Estimates from a network trained on simulations for materials that may not exist (not simulated directly):

We ran ML-r2SCAN meta-GGA on crystalline MoAlC2 deposited on a-Al2O3 (remark: a learned potential made the glass) and found that its unrelaxed work of separation is 2.01 J/m².